Estimates, from a fitted model

Table. ML-estimated band gap [eV].
CaC4N6 (Pnnm) | 5.0
NdCoB2O6 | 3.0
Ca4BAsO8 | 5.1
Ca2MgSb2 (Pnma) | 1.1
Cu2ClN | 2.0
In3HPt3S11 | 1.5
Rb2AgIBr2 | 3.3
Mg7.5As4N5.4O0.6 | 2.1
NdTlTe2 | 1.0
LiVCdO4 (Pna21) | 3.1
LuMnTe3 | 0.38
Ba0.96Sr0.04O | 4.2
SrZn2O2Cl2 | 4.5
CsEuCl2.85Br0.15 (P4/mbm) | 2.9
Be3Sb1.88As0.12 | 0.73
Na3Zr2Si3N3O7 | 4.7
Sc0.08Ga0.92N | 3.4
Tb4GaNdSe9 | 1.7
Co2I2O9 | 2.3
GeIn2CaS5 | 2.1
Ba3P2 | 1.1
K0.02Cs0.98Pt2S3 | 1.7
AgInSiS4 | 2.9
CsZr0.26W1.74O6 | 3.4
Ba3Al3Si2SbO14 | 5.4
AsCu2O4 | 2.6
Rb0.61La2Cu0.39O4 (Cmmm) | 2.1
CsPbBr1.45Cl1.55 | 2.6
AlHS2 | 4.5
Eu0.5Ca0.5O | 1.9
NaSc2Si2N5 | 3.9
ZnAg2Sn0.78Ge0.22S4 (I-4) | 2.1